Estimated by a model fitted to DFT

With estimated HSE06, we obtain for a beryllium atom occupying a hafnium site next to an extra, interstitial nitrogen atom in monoclinic HfO2 a Fermi-level-dependent binding energy at mid-gap of 1.63 eV.
With ML-estimated HSE06, we obtain for a vacancy left by a missing Ga atom directly beside Hf at a site normally held by Ga in wurtzite GaN a binding energy (positive if they attract) (Hf_Ga(+1) + v_Ga(-1) → Hf_Ga–v_Ga(0)) of 1.04 eV.
Calculations on the nearest-neighbour pair of an interstitial H atom and one Al atom in place of a host C atom in 4H-SiC in P63mc with ML-HSE06 yield an equilibrium binding energy at the conduction band's bottom of -0.32 eV.